All values below are estimates from a machine-learned model of what the named method would give, not calculations or measurements. Some random noise has been added.

The ML-predicted HSE06 prediction for the interstitial trapping energy (energy before capture minus energy after, neutral charge states throughout) of the B2V cluster in germanium after capturing a single Mn interstitial is 4.08 eV.
We consider silicon with Ge substituting for Si sitting right next to substitutional Be, for which the ML-predicted HSE06 association energy (energy released on pairing, with all species neutral) is 0.4 eV.
ML-predicted HSE06 attachment energy (one extra neutral interstitial joining a neutral cluster, positive if bound) for a complex of one vacancy and four Si on adjoining lattice sites in Ge with one Cl atom in an interstitial position attached: 2.7 eV.
The ML-predicted HSE06 functional places the capture energy (drop in energy on adding one neutral interstitial to the neutral cluster) for a single Zr interstitial attached to a vacant site bordered by two Zn in substitutional positions in germanium at about 2.46 eV.
Estimated association energy (energy released on pairing, with all species neutral) for one B atom in place of a host Ge atom immediately neighbouring substitutional Y on the Ge site in germanium (ML-predicted HSE06): 1.0 eV.
The ML-predicted HSE06 value of the defect binding energy (pair and separate parts all uncharged, positive means bound) for B occupying one Ge site immediately neighbouring a single Li interstitial in Ge (Fd-3m) is about 1.6 eV.
What does ML-predicted HSE06 give for the defect binding energy (pair and separate parts all uncharged, positive means bound) of the nearest-neighbour configuration of the Pd_i defect and substitutional Al on the Si site in SiGe? 1.56 eV.
Within ML-predicted HSE06, the defect-pair binding energy for SiGe, ordered as zinc blende (the real alloy is random) containing the Br-on-Si substitution and one Y atom in place of a host Si atom as nearest neighbours (remark: all defects neutral) comes to 1.73 eV.
With the ML-predicted HSE06 functional, the pair binding energy (neutral charge states, negative if unbound) for an interstitial Ti atom next to O at an interstitial site in silicon works out to about 0.6 eV.
The table lists the ML-predicted HSE06 binding energy of the added interstitial for the Hf interstitial added to the Bi2V complex in Si (Fd-3m) (remark: all defects neutral) as 2.2 eV.
For the neutral-state binding energy of the first-neighbour pair formed by an extra Cu atom between lattice sites and the Y-on-Ge substitution in SiGe, ordered as zinc blende (the real alloy is random), ML-predicted HSE06 yields 2.37 eV.
The ML-predicted HSE06 result for the pair binding energy of H substituting for Si adjacent to an interstitial Cu atom in SiGe, ordered as zinc blende (the real alloy is random) (remark: all defects neutral) is 2.38 eV.
Going by ML-predicted HSE06, the attachment energy (one extra neutral interstitial joining a neutral cluster, positive if bound) for a single Pt interstitial added to a vacancy decorated with three N on adjacent substitutional sites in Ge (Fd-3m) should be 1.61 eV.
The sequential binding energy (energy with which the preformed neutral cluster holds one further neutral interstitial) that ML-predicted HSE06 assigns to an interstitial Mn atom trapped by the Te3V cluster in Ge is about 2.2 eV.
Note that the ML-predicted HSE06 pair dissociation energy (energy needed to split the neutral pair into isolated neutral defects) for Pd at an interstitial site and a single Co interstitial side by side in SiGe (F-43m) is about 0.7 eV.
The ML-predicted HSE06 prediction for the interstitial trapping energy of interstitial H attached to a vacancy decorated with three Be on adjacent substitutional sites in Si (Fd-3m) (remark: all defects neutral) is 2.75 eV.
Using ML-predicted HSE06, we find that the pair dissociation energy (energy needed to split the neutral pair into isolated neutral defects) for the centre in SiGe (F-43m) resulting from the capture of interstitial Ta by an empty Ge lattice site is 2.5 eV.
The ML-predicted HSE06 data give the neutral-interstitial binding energy for an extra Pd atom between lattice sites added to a cluster of one Se substituted next to a vacancy in silicon as 3.8 eV.
